Surrogate-model predictions

* monoclinic HfO2, one Lu atom in place of a host Hf atom as a nearest neighbour of an extra Cr atom between lattice sites: ML-estimated HSE06 binding energy (attraction positive) for Lu_Hf(-1) + Cr_i(+3) → Lu_Hf–Cr_i(+2) 0.93 eV
* wurtzite GaN (P63mc), Te on N's site next to Y on Ga's site: ML-HSE06 Fermi-level-dependent binding energy at the valence band's top 0.17 eV
* α-Al2O3, 1NN complex of a single F interstitial with C on the O sublattice: estimated HSE06 binding energy (positive if they attract) (between neutral defects) 3.21 eV
* 4H-SiC (P63mc), tantalum at a silicon site beside selenium on the silicon site: ML-predicted HSE06 E_B (neutral) 0.78 eV
* wurtzite AlN, N_i-Na_i complex: estimated HSE06 binding energy (Fermi level at mid-gap) 1.24 eV
* α-quartz SiO2, C on O's site next to Li on Si's site: estimated HSE06 binding energy for E_F pinned at mid-gap 4.55 eV
* monoclinic ZrO2 (P21/c), complex of substitutional Lu on the Zr sublattice and substitutional Sr on the Zr sublattice: surrogate HSE06 binding energy of the neutral pair 0.79 eV
* Si-I, Zn occupying one Si site with a single Ag atom replacing Si as its nearest neighbour: ML-HSE06 binding energy (positive if they attract) (Ag_Si(+1) + Zn_Si(0) → Ag_Si–Zn_Si(+1)) 1.73 eV
* diamond, P at a site normally held by C in the first coordination shell of the H interstitial: surrogate HSE06 binding energy (positive if they attract) (P_C(+1) + H_i(0) → P_C–H_i(+1)) -0.22 eV